# Predictions of a model fitted to DFT (not calculations)

When K4Sc3US8 (R-3m) is calculated with ML-r²SCAN+rVV10, the electron eff. mass (ab plane) is 0.58 m_e.

When tetragonal Ba$_2$PuO$_2$Se$_2$ (I4/mmm) is calculated with ML-r2SCAN, the electron eff. mass (ab plane) is 9.0 m_e.

When trigonal LaZnAsO (P$\bar{3}$m1) is calculated with ML-r2SCAN, the electron eff. mass (ab plane) is 0.253 m_e.

We ran ML-r2SCAN on trigonal CoBr$_2$ (P3$_1$21) and found that its electron eff. mass (ab plane) is 18.0 m_e.